Estimated by a model fitted to DFT

Compound  Space group  System  Theory  Remark  Result
HfZrO4  Pc  La_Hf-C_i pair, an ordered alloy  surrogate HSE06  shallow levels aren't counted  transition level above valence band (+3/0) 3.18 eV
α-quartz SiO2  -  Ag on Si's site next to C on O's site  ML-HSE06  shallow levels aren't counted  position of the -3/-5 level above the VBM 7.16 eV
zinc-blende InP  -  Ga substituting for P beside a B_In substitution  ML-predicted HSE06  shallow levels aren't counted  transition level for +4/+2 relative to the VBM 0.09 eV
HfO2  Pca21  single Be atom replacing Hf paired with the N_i defect at nearest-neighbour distance  surrogate HSE06  shallow levels aren't counted  (-1/-2) level measured from the valence band maximum 3.35 eV